All values below are estimates from a machine-learned model of what the named method would give, not calculations or measurements. Some random noise has been added.

We report the estimated HSE06 pair binding energy (positive means attraction) for neutral pair from neutral constituents for N on O's site next to interstitial W in α-Al2O3 (R-3c) as about 5.6 eV.
This section concerns one N atom in an interstitial position bound to a monovacancy with two Mg substituted in its first shell in α-germanium, whose attachment energy (one extra neutral interstitial joining a neutral cluster, positive if bound) in estimated HSE06 is 3.8 eV.
We report the estimated r²SCAN dopant segregation energy (best interface site relative to the semiconductor interior, negative if the interface is preferred) for one vanadium atom in an interstitial position at the junction of NbO and Ge(111) (remark: an idealized interface) as -4.4 eV.
For a system consisting of the bromine–vacancy complex (Br_{N}–V_{N}) in beta-silicon nitride, the estimated HSE06 binding energy of the complex for neutral defects (isolated defects minus complex) is 2.4 eV.
Our estimated HSE06 estimate of the association energy (neutral defects, energy cost of separating the pair) for the Cu-Cr pair (Cu(i)–Cr(Ge)) in Ge is 2.0 eV.
Note on a molybdenum–carbon defect pair (Mo_Si–Cᵢ) in silicon-I: E_b (positive = bound) for neutral pair from neutral constituents with estimated HSE06 is 2.59 eV.
Property: total binding energy; system: a monovacancy with one Zn and two Ge substituted in its first shell in Si (remark: all defects neutral); estimated HSE06 value: about 2.80 eV.
Within the estimated HSE06 approximation, the E_b for neutral defects (energy cost of separating the pair) for the Fe_{i}-C_{As} associate in B3 aluminum arsenide takes the value 2.0 eV.
For the binding energy for neutral defects (energy cost of separating the pair) of a manganese atom occupying a silicon lattice site complexed with the carbon interstitial in zincblende Si0.5Ge0.5 (F-43m, cubic, ordered alloy structure), estimated HSE06 yields about 2.19 eV.
